* monoclinic H10 N6 Ni1 O14 Ti1 in C2/m: ML-r2SCAN+rVV10 log moment slope with log volume 0.0
* NbMn2Ni9 in P4/mmm: ML-DFT (r2SCAN) log moment slope with log volume 0.7
* tetragonal Al1 Ga1 Ir2 Rh4 in P4/mmm: ML-DFT (r2SCAN) log moment slope with log volume 5.0
* orthorhombic Al1 Ir2 O6 in Cmmm: ML-DFT (r2SCAN) log moment slope with log volume 2.1
* Cu3Ni2RhO6 in C2/m: ML-r2SCAN+U log moment slope with log volume 0.5
* tetragonal Mg3 Pd6 Ru1 Y2 Zr9 in P4/mmm: ML-DFT (r2SCAN) log moment slope with log volume 1.8
* CoAu3Zn4 in P4mm: ML-DFT (r2SCAN) log moment slope with log volume 0.8
* tetragonal Co1 Hf5 Ru4 in P4/mmm: ML-DFT (r2SCAN) log moment slope with log volume 1.7